Calculated results with some random noise added

compound; space group; case; functional; remark; result
α-Al2O3; -; yttrium in place of one aluminum atom paired with the aluminum vacancy; approximate HSE06; Y_Al–v_Al can rearrange into a lower defect; transition level for 0/-1 relative to the VBM 1.38 eV
monoclinic HfO2; -; F in place of one O atom next to S substituting for O; approximate HSE06; "F_O–S_O(+7) is lower with its parts further apart; F_O–S_O(+7) may not be converged; F_O–S_O(+5) may not be converged; a level of F_O–S_O may be missing"; thermodynamic charge transition level (+7/+5) from the valence band 1.39 eV
4H-SiC; P63mc; complex of boron substituting for carbon and a fluorine interstitial; approximate HSE06; -; binding energy (positive if they attract) (B_C(-1) + F_i(-1) → B_C–F_i(-2)) -0.58 eV
SrTiO3; I4/mcm; interstitial Sn diffusion, tetragonal, charge +4; approximate r2SCAN; -; kinetic barrier to long-range diffusion (in all three dimensions) 2.22 eV